Within ML-r²SCAN, (Ti,Gd)O$_x$-inserted amorphous SiO$_2$/HfO$_2$ (inserted cations: 75% Ti, 25% Gd) (remark: a learned potential made the glass; this method failed a lab check; the HfO2 is largely crystalline) is found to have a threshold-voltage change (ΔV$_{TH}$) of -0.142 V. (Sc,Rb)O$_x$-inserted amorphous SiO$_2$/HfO$_2$ (inserted cations: 75% Sc, 25% Rb) was studied in ML-r²SCAN (remark: a learned potential made the glass; this method failed a lab check; the HfO2 is largely crystalline), where its threshold-voltage change (ΔV$_{TH}$) equals -0.677 V. amorphous SiO2/HfO2 with an oxide layer of 50% Zr and 50% Tl was studied in ML-r²SCAN (remark: a learned potential made the glass; this method failed a lab check; the HfO2 is largely crystalline), where its threshold-voltage change (ΔV$_{TH}$) equals -0.675 V. (Mo,Ta)O$_x$-inserted amorphous SiO$_2$/HfO$_2$ (inserted cations: 75% Mo, 25% Ta) was studied in ML-r²SCAN (remark: a learned potential made the glass; this method failed a lab check; the HfO2 is largely crystalline), where its threshold-voltage change (ΔV$_{TH}$) equals -0.265 V. (Sc,B)O$_x$-inserted amorphous SiO$_2$/HfO$_2$ (inserted cations: 75% Sc, 25% B) was studied in ML-r²SCAN (remark: a learned potential made the glass; this method failed a lab check; the HfO2 is largely crystalline), where its threshold-voltage change (ΔV$_{TH}$) equals -0.127 V. Within ML-r²SCAN, (Ge,Ga)O$_x$-inserted amorphous SiO$_2$/HfO$_2$ (inserted cations: 75% Ge, 25% Ga) (remark: a learned potential made the glass; this method failed a lab check; the HfO2 is largely crystalline) is found to have a threshold-voltage change (ΔV$_{TH}$) of -0.006 V. Within ML-r²SCAN, amorphous SiO2/HfO2 with an oxide layer of 75% Be and 25% Tm (remark: a learned potential made the glass; this method failed a lab check; the HfO2 is largely crystalline) is found to have a threshold-voltage change (ΔV$_{TH}$) of -0.036 V. Within ML-r²SCAN, (Ac,Ra)O$_x$-inserted amorphous SiO$_2$/HfO$_2$ (inserted cations: 50% Ac, 50% Ra) (remark: a learned potential made the glass; this method failed a lab check; the HfO2 is largely crystalline) is found to have a threshold-voltage change (ΔV$_{TH}$) of -0.861 V. (Ga,Th)O$_x$-inserted amorphous SiO$_2$/HfO$_2$ (inserted cations: 75% Ga, 25% Th) was studied in ML-r²SCAN (remark: a learned potential made the glass; this method failed a lab check; the HfO2 is largely crystalline), where its threshold-voltage change (ΔV$_{TH}$) equals 0.017 V. Within ML-r²SCAN, (Eu,Sc)O$_x$-inserted amorphous SiO$_2$/HfO$_2$ (inserted cations: 75% Eu, 25% Sc) (remark: a learned potential made the glass; this method failed a lab check; the HfO2 is largely crystalline) is found to have a threshold-voltage change (ΔV$_{TH}$) of -0.346 V. Within ML-r²SCAN, (Ga,Ho)O$_x$-inserted amorphous SiO$_2$/HfO$_2$ (inserted cations: 75% Ga, 25% Ho) (remark: a learned potential made the glass; this method failed a lab check; the HfO2 is largely crystalline) is found to have a threshold-voltage change (ΔV$_{TH}$) of -0.020 V. amorphous SiO2/HfO2 with an oxide layer of 75% Sc and 25% Ga was studied in ML-r²SCAN (remark: a learned potential made the glass; this method failed a lab check; the HfO2 is largely crystalline), where its threshold-voltage change (ΔV$_{TH}$) equals -0.092 V. amorphous SiO2/HfO2 with an oxide layer of 75% Sn and 25% Th was studied in ML-r²SCAN (remark: a learned potential made the glass; this method failed a lab check; the HfO2 is largely crystalline), where its threshold-voltage change (ΔV$_{TH}$) equals -0.100 V. (Ti,Zr)O$_x$-inserted amorphous SiO$_2$/HfO$_2$ (inserted cations: 75% Ti, 25% Zr) was studied in ML-r²SCAN (remark: a learned potential made the glass; this method failed a lab check; the HfO2 is largely crystalline), where its threshold-voltage change (ΔV$_{TH}$) equals -0.066 V. Within ML-r²SCAN, (Y,Ce)O$_x$-inserted amorphous SiO$_2$/HfO$_2$ (inserted cations: 75% Y, 25% Ce) (remark: a learned potential made the glass; this method failed a lab check; the HfO2 is largely crystalline) is found to have a threshold-voltage change (ΔV$_{TH}$) of -0.442 V. Within ML-r²SCAN, amorphous SiO2/HfO2 with an oxide layer of 75% Ho and 25% Sm (remark: a learned potential made the glass; this method failed a lab check; the HfO2 is largely crystalline) is found to have a threshold-voltage change (ΔV$_{TH}$) of -0.382 V. (Pm,Pb)O$_x$-inserted amorphous SiO$_2$/HfO$_2$ (inserted cations: 75% Pm, 25% Pb) was studied in ML-r²SCAN (remark: a learned potential made the glass; this method failed a lab check; the HfO2 is largely crystalline), where its threshold-voltage change (ΔV$_{TH}$) equals -0.669 V. amorphous SiO2/HfO2 with an oxide layer of 50% Ta and 50% Tm was studied in ML-r²SCAN (remark: a learned potential made the glass; this method failed a lab check; the HfO2 is largely crystalline), where its threshold-voltage change (ΔV$_{TH}$) equals -0.083 V. (V,Ba)O$_x$-inserted amorphous SiO$_2$/HfO$_2$ (inserted cations: 50% V, 50% Ba) was studied in ML-r²SCAN (remark: a learned potential made the glass; this method failed a lab check; the HfO2 is largely crystalline), where its threshold-voltage change (ΔV$_{TH}$) equals -0.794 V. (La,Yb)O$_x$-inserted amorphous SiO$_2$/HfO$_2$ (inserted cations: 50% La, 50% Yb) was studied in ML-r²SCAN (remark: a learned potential made the glass; this method failed a lab check; the HfO2 is largely crystalline), where its threshold-voltage change (ΔV$_{TH}$) equals -0.468 V. Within ML-r²SCAN, (Tl,Sc)O$_x$-inserted amorphous SiO$_2$/HfO$_2$ (inserted cations: 75% Tl, 25% Sc) (remark: a learned potential made the glass; this method failed a lab check; the HfO2 is largely crystalline) is found to have a threshold-voltage change (ΔV$_{TH}$) of -1.001 V. Within ML-r²SCAN, (Cs,Zr)O$_x$-inserted amorphous SiO$_2$/HfO$_2$ (inserted cations: 75% Cs, 25% Zr) (remark: a learned potential made the glass; this method failed a lab check; the HfO2 is largely crystalline) is found to have a threshold-voltage change (ΔV$_{TH}$) of -1.700 V. Within ML-r²SCAN, (W,Ta)O$_x$-inserted amorphous SiO$_2$/HfO$_2$ (inserted cations: 75% W, 25% Ta) (remark: a learned potential made the glass; this method failed a lab check; the HfO2 is largely crystalline) is found to have a threshold-voltage change (ΔV$_{TH}$) of -0.216 V. (Ra,Sc)O$_x$-inserted amorphous SiO$_2$/HfO$_2$ (inserted cations: 75% Ra, 25% Sc) was studied in ML-r²SCAN (remark: a learned potential made the glass; this method failed a lab check; the HfO2 is largely crystalline), where its threshold-voltage change (ΔV$_{TH}$) equals -0.915 V.